Estimated by a model fitted to DFT

{"compound": "monoclinic HfO2", "space_group": "P2_1/c, no. 14", "system": "Nb_Hf–Cu_i", "method": "surrogate hybrid DFT (HSE06)", "pair binding energy (energy released on pairing) for Fermi level at the host's own trapped hole's level [eV]": -0.8}
{"compound": "corundum (Al2O3)", "system": "Cl_O–O_i", "method": "ML-predicted hybrid DFT (HSE06)", "pair binding energy (energy released on pairing) for (Cl_O-O_i)[+3] from Cl_O[+1] + O_i[+2] [eV]": -0.02}